Estimates, from a fitted model

Columns: ML-estimated hardness [GPa]; ML-estimated bulk modulus B [GPa]; ML-estimated characteristic Debye temperature [K]
LiNdSi (No. 189): 4.24 61 358
La₂Au: 1.63 46.9 152
Hf₃Sb₄: 4.22 93 247
Ir₃Si₇: 12.8 198 428
Co₁.₇Cr₀.₃FeGe: 5.9 198 406
Ba₃Ca₂I₄Cl₆: 0.73 28.2 175
NbAlCu2: 4.90 146 324
KB₁₂: 32.2 159 1082
CeMn₅Si₅: 10.7 144 563
CoAs0.9P0.1S: 11.8 139 503
Sc5CuPb3: 3.84 73 245
ScFe2Ge2: 5.6 123 396
Ce₃Ga₅O₁₂ (No. 230): 13.2 159 492
Ni₃O: 4.44 184 385
InAsSe: 1.79 31.0 193
Al₄GeC₄: 9.7 167 722